Estimated by a model fitted to DFT

{"formula": "ordered Hf₀.₅Zr₀.₅O₂", "sg": "Pc", "case": "pair made of Hf-site Sr and O-site C, atomically ordered alloy", "xc": "ML-predicted DFT-HSE06", "Eb for C(O) (q = 0) + Sr(Hf) (q = -2) -> (C(O)-Sr(Hf)) (q = -2) (energy cost of separating the pair) [eV]": 0.5}
{"formula": "hafnium oxide HfO₂", "sg": "Pca2₁", "case": "interstitial Cr (Crᵢ) diffusion, polar orthorhombic, +6 charge state", "xc": "ML-estimated DFT-r2SCAN", "migration barrier [eV]": 2.23}
{"formula": "cobalt silicide CoSi₂", "sg": "Fm3̄m", "case": "migration of the Ta(Si)–V(Si) pair, fluorite-type", "xc": "ML-estimated DFT-r2SCAN", "migration barrier [eV]": 2.24}
{"formula": "SiC", "sg": "P6₃mc", "case": "migration of the Co(Si)–V(Si) pair, 4H, +2 charge state", "xc": "surrogate DFT-r2SCAN", "migration barrier [eV]": 4.86}
{"formula": "c-BN", "case": "pair made of B-site Re and B-site Al", "xc": "estimated DFT-HSE06", "remark": "shallow levels aren't counted", "ε(0/1-) − Ev [eV]": 4.9}
{"formula": "alpha-quartz SiO2", "sg": "P3221", "case": "Mg on Si's site next to a vacancy of Si", "xc": "ML-DFT-HSE06", "Eb for Mg(Si) (q = +1) + V(Si) (q = 0) -> (Mg(Si)-V(Si)) (q = +1) (energy cost of separating the pair) [eV]": 3.46}
{"formula": "gallium phosphide GaP", "sg": "F4̄3m", "case": "migration of the Ta(Ga)–V(Ga) pair, zinc-blende, -1 charge state", "xc": "estimated DFT-HSE06", "migration barrier [eV]": 2.24}
{"formula": "β-Ga₂O₃", "sg": "C2/m", "case": "pair made of a Ni interstitial defect and Ga-site Ca", "xc": "estimated DFT-HSE06", "remark": "shallow levels aren't counted", "ε(1+/0) − Ev [eV]": 2.99}
{"formula": "beta-Si₃N₄", "case": "pair made of an O interstitial defect and Si-site Zn", "xc": "ML-predicted DFT-HSE06", "Eb for neutral pair from neutral constituents (energy cost of separating the pair) [eV]": 0.91}
{"formula": "wurtzite GaN", "sg": "P6₃mc", "case": "pair made of Ga-site P and Ga-site Mn", "xc": "ML-estimated DFT-HSE06", "Eb for Mn(Ga) (q = -1) + P(Ga) (q = +2) -> (Mn(Ga)-P(Ga)) (q = +1) (energy cost of separating the pair) [eV]": 1.15}
{"formula": "α-Al₂O₃", "case": "pair made of a H interstitial defect and Al-site W", "xc": "ML-DFT-HSE06", "remark": "shallow levels aren't counted", "ε(4+/3+) − Ev [eV]": 2.02}
{"formula": "w-AlN", "case": "pair made of Al-site Li and N-site I", "xc": "ML-predicted DFT-HSE06", "Eb for Fermi energy at the valence band edge (energy cost of separating the pair) [eV]": 1.77}
{"formula": "cubic Sc2O3", "sg": "Ia-3", "case": "In on Sc's site next to interstitial N", "xc": "ML-estimated DFT-HSE06", "remark": "shallow levels aren't counted", "ε(1-/2-) − Ev [eV]": 4.19}
{"formula": "m-ZrO₂", "case": "pair made of a Zr vacancy and O-site N", "xc": "ML-predicted DFT-HSE06", "remark": "shallow levels aren't counted", "ε(1+/0) − Ev [eV]": 2.49}
{"formula": "diamond cubic Si", "sg": "Fd-3m", "case": "S on Si's site next to interstitial Fe", "xc": "estimated DFT-HSE06", "remark": "shallow levels aren't counted", "ε(2+/1+) − Ev [eV]": 0.32}
{"formula": "diamond-cubic Ge", "sg": "Fd-3m", "case": "N on Ge's site next to Re on Ge's site", "xc": "ML-estimated DFT-HSE06", "Eb for N(Ge) (q = +1) + Re(Ge) (q = +1) -> (N(Ge)-Re(Ge)) (q = +2) (energy cost of separating the pair) [eV]": 1.58}